# Learned estimates of DFT results (not first-principles results)

## 2L-TcTe2
ML-r²SCAN+rVV10 results
remark: this method failed a lab check
W_sep: 0.33 J m⁻²

## bilayer Mg(OH)2
ML-r²SCAN+rVV10 results
remark: this method failed a lab check
W_sep: 0.55 J m⁻²

## 2L-Au2S3O10
ML-r²SCAN+rVV10 results
remark: this method failed a lab check
W_sep: 0.25 J m⁻²

## 2L-NbReTe4
ML-r²SCAN+rVV10 results
remark: this method failed a lab check
W_sep: 0.35 J m⁻²

## bilayer NiZnAsI
ML-r²SCAN+rVV10 results
remark: this method failed a lab check
W_sep: 0.31 J m⁻²

## bilayer SrIn2Se4
ML-r²SCAN+rVV10 results
remark: this method failed a lab check
W_sep: 0.29 J m⁻²

## 2L-YCl3
ML-r²SCAN+rVV10 results
remark: this method failed a lab check
W_sep: 0.15 J m⁻²

## 2L-ThTe2I2
ML-r²SCAN+rVV10 results
remark: this method failed a lab check
W_sep: 0.21 J m⁻²

## 2L-ThSe2Cl2
ML-r²SCAN+rVV10 results
remark: this method failed a lab check
W_sep: 0.23 J m⁻²

## 2L-Ta2PdTe6
ML-r²SCAN+rVV10 results
remark: this method failed a lab check
W_sep: 0.35 J m⁻²

## 2L-MnCoTe4
ML-r²SCAN+rVV10 results
remark: this method failed a lab check
W_sep: 0.51 J m⁻²

## bilayer MgGa2Se4
ML-r²SCAN+rVV10 results
remark: this method failed a lab check
W_sep: 0.25 J m⁻²

## 2L-HfNBr
ML-r²SCAN+rVV10 results
remark: this method failed a lab check
W_sep: 0.25 J m⁻²

## 2L-IrNiTe4
ML-r²SCAN+rVV10 results
remark: this method failed a lab check
W_sep: 0.75 J m⁻²

## bilayer GeSb2Se4
ML-r²SCAN+rVV10 results
remark: this method failed a lab check
W_sep: 0.32 J m⁻²

## 2L-CdTl2Se4
ML-r²SCAN+rVV10 results
remark: this method failed a lab check
W_sep: 0.32 J m⁻²

## bilayer MgS
ML-r²SCAN+rVV10 results
remark: this method failed a lab check
W_sep: 0.29 J m⁻²

## 2L-MnBi2Te2S2
ML-r²SCAN+rVV10 results
remark: this method failed a lab check
W_sep: 0.30 J m⁻²

## 2L-KBr(H2O)2
ML-r²SCAN+rVV10 results
remark: this method failed a lab check
W_sep: 0.41 J m⁻²

## bilayer Pb2As2S5
ML-r²SCAN+rVV10 results
remark: this method failed a lab check
W_sep: 0.31 J m⁻²

## 2L-ZrNi3
ML-r²SCAN+rVV10 results
remark: this method failed a lab check
W_sep: 0.39 J m⁻²

## bilayer Ti5As2Te4
ML-r²SCAN+rVV10 results
remark: this method failed a lab check
W_sep: 0.38 J m⁻²

## bilayer TcO3F
ML-r²SCAN+rVV10 results
remark: this method failed a lab check
W_sep: 0.28 J m⁻²

## 2L-AgGaP2Se6
ML-r²SCAN+rVV10 results
remark: this method failed a lab check
W_sep: 0.27 J m⁻²